# Neural-network predictions for real and hypothetical materials (not simulated directly)

HgMg₂Te₃ [Cc]; ML-r2SCAN (remark: without LO-TO splitting); ω_max(Γ) 260 cm-1
C₁₂H₁₀CuIN₄ [P-1]; ML-HSE06; predicted VBM–CBM gap 2.49 eV